Estimated by a model fitted to DFT

- Pm-3m PdCu3(110)/P4/mbm Nb3B2(110) interface: ML-predicted r2SCAN+rVV10 work of separation W_sep 4.06 J/m²
- Be(0001) coating on Sn-ended 211 MAX-type Ti2SnC(0001): ML-predicted r2SCAN+rVV10 (remark: this method has passed no lab check, and failed one on pairs that react) work of separation W_sep 1.61 J/m²
- P6_3/mmc Cr2AlC(10-10)/C2/m AlWO4(20-1) interface: ML-predicted r2SCAN+rVV10 (remark: this method failed a lab check: work of separation) work of separation W_sep 1.55 J/m²
- R-3m AgInO2(01-12) on Pm-3m RbCaF3(100): ML-predicted r2SCAN+rVV10 work of separation W_sep 0.94 J/m²